* crystalline Pb3Al gate on amorphous ZrO2, with 2 interfacial O atoms per nm²: ML-r2SCAN meta-GGA (remark: a learned potential made the glass) unrelaxed work of separation 2.14 J m⁻²
* amorphous Al2O3-SrO-SiO2 (molar ratio 52.7:38.2:9.2): ML-r2SCAN+rVV10 (remark: a learned potential made the glass) ΔE_form -3.26 eV per atom